Estimated by a model fitted to DFT

B on Si's site next to interstitial Li in 4H-SiC [P63mc] was studied in ML-predicted HSE, where its Eb (energy cost of separating the pair) for B_Si^- + Li_i^+ -> (B_Si–Li_i)^0 equals 1.28 eV.
The Y_In–Hf_Ga complex in ZnGaInO4 [P2/m, no. 10] (an ordered alloy) was studied in surrogate HSE, where its Eb (energy cost of separating the pair) for Hf_Ga^+ + Y_In^0 -> (Hf_Ga–Y_In)^+ equals 0.13 eV.
Within ML-estimated HSE, the Se_O–Ga_Al complex in alpha-Al2O3 [R-3c, no. 167] is found to have an Eb (energy cost of separating the pair) for neutral defects of 0.27 eV.
Interstitial H next to interstitial Li in zinc-blende ZnS [F-43m] was studied in estimated HSE, where its Eb (energy cost of separating the pair) for Fermi energy at the conduction band edge equals 0.77 eV.